Machine-learning estimates, not calculations

| compound | space group | system | theory | migration barrier [eV] |
|---|---|---|---|---|
| GaAs | F-43m | Fe migration by the vacancy mechanism, zinc-blende, on Ga's site, paired with a vacancy of Ga, charge -5 | estimated r2SCAN meta-GGA | 1.91 |